Values estimated by a neural network for possibly hypothetical materials

formula & method & remark & electron barrier [eV] \\
\hline
C15 YNi$_{2}$(111) deposited on tetragonal gold(I) iodide (001) & ML-r2SCAN+rVV10 with HSE06 band edges & this method failed a lab check & 1.41 \\
MAX-phase Ti$_{2}$GaN(0001) deposited on rhombohedral gallium fluoride (10$\bar{1}$1) & ML-r2SCAN+rVV10 with HSE06 band edges & this method failed a lab check & 0.91 \\
tetragonal Y$_{2}$BiO$_{2}$(103) deposited on monoclinic strontium dialuminate (110), coincidence cell 2 & ML-r2SCAN+rVV10 with HSE06 band edges & this method failed a lab check & 1.60 \\
fcc platinum(110) deposited on rhombohedral iron borate (0001) & ML-r2SCAN+rVV10 with HSE06 band edges & this method failed a lab check & 1.18 \\
fcc platinum(100) deposited on tetragonal AgIn$_{5}$Se$_{8}$(001) & ML-r2SCAN+rVV10 with HSE06 band edges & this method failed a lab check & 0.42 \\
hexagonal Ti$_{2}$GaC(0001) deposited on cubic tin telluride (100) & ML-r2SCAN+rVV10 with HSE06 band edges & this method failed a lab check & 0.22 \\
fcc silver(110) deposited on α-Zn$_{2}$SiO$_{4}$(11$\bar{2}$0) & ML-r2SCAN+rVV10 with HSE06 band edges & this method failed a lab check & 1.80 \\
bcc tantalum(110) deposited on orthorhombic SrN$_{6}$(001) & ML-r2SCAN+rVV10 with HSE06 band edges & this method failed a lab check & 1.59 \\
hexagonal palladium monotelluride (10$\bar{1}$0) deposited on cubic calcium oxide (100) & ML-r2SCAN+rVV10 with HSE06 band edges & this method failed a lab check & 4.14 \\
rock-salt neodymium antimonide (100) deposited on tetragonal SrTiN$_{2}$(001) & ML-r2SCAN+rVV10 with HSE06 band edges & this method failed a lab check; 4f levels left out & 0.70 \\
β-Ta$_{2}$N(0001) deposited on rhombohedral boron subphosphide (0001) & ML-r2SCAN+rVV10 with HSE06 band edges & this method failed a lab check & 1.17 \\
fcc platinum(111) deposited on MgLa$_{2}$O$_{4}$(111) [Fd$\bar{3}$m], coincidence cell 2 & ML-r2SCAN+rVV10 with HSE06 band edges & this method failed a lab check & 2.89 \\
tantalum nitride (10$\bar{1}$0) [P$\bar{6}$m2] deposited on tetragonal copper tungsten sulfide (001) & ML-r2SCAN+rVV10 with HSE06 band edges & this method failed a lab check & 1.34 \\
bcc tungsten(110) deposited on perovskite lanthanum rhodate (100) & ML-r2SCAN+rVV10 with HSE06 band edges & this method failed a lab check & 0.67 \\
rhombohedral bismuth(01$\bar{1}$2) deposited on hexagonal SrIn$_{2}$P$_{2}$(0001) & ML-r2SCAN+rVV10 with HSE06 band edges & this method failed a lab check & 0.95 \\
R-3m Sb(0001) on Fm-3m Rb2Se(111) & ML-r2SCAN+rVV10 with HSE06 band edges & this method failed a lab check & 2.06 \\